Calculated results with some random noise added

monoclinic HfO2, indium replacing a hafnium atom next to niobium at a hafnium site; approximate HSE06; binding energy (positive if they attract) (In_Hf(-1) + Nb_Hf(-1) → In_Hf–Nb_Hf(-2)) 0.19 eV
LaAlO3 (R-3c), mobile interstitial As with charge -1, rhombohedral; approximate r2SCAN (remark: r2SCAN's barrier changed by -0.35 eV from the smaller supercell to the larger, so it may not be converged in the cell's size); migration barrier (in all three dimensions) 1.04 eV
sphalerite ZnSe, vacancy of Zn next to a vacancy of Zn; approximate HSE06 (remark: v_Zn–v_Zn can rearrange into a lower defect); binding energy associated with v_Zn(-1) + v_Zn(-1) → v_Zn–v_Zn(-2) 0.8 eV
SiO2, F(O) diffusing via V(O) carrying total charge +1, α-quartz; approximate r2SCAN (remark: r2SCAN's barrier changed by +0.31 eV from the smaller supercell to the larger, so it may not be converged in the cell's size; The r2SCAN search in 72 sites also met a path whose top is at only about 4.1 eV; At the highest saddle the closed shell isn't the lowest electronic state); long-range migration barrier (in all three dimensions) 4.58 eV